Approximate values from a learned model for possibly hypothetical materials.

Within ML-r²SCAN+U, Ag3 Cl9 F6 Ni4 Si1 (R-3, No. 148) is found to have a conduction-band effective mass of 11 m_e.
Within ML-r2SCAN, the Ag16 Mg1 Se32 Si8 Tl7(211) surface (I-4, No. 82) is found to have a surface energy of 0.3 J m-2.
the C9H20N2O4(010) surface (P-1, No. 2) (from the bulk band edges) was studied in ML-r²SCAN+rVV10, where its valence band maximum below the vacuum level equals 5.7 eV.
the intermetallic Zr6Cu16Ag7(210) surface (Fm-3m, No. 225) was studied in ML-r2SCAN, where its surface energy equals 1.7 J m-2.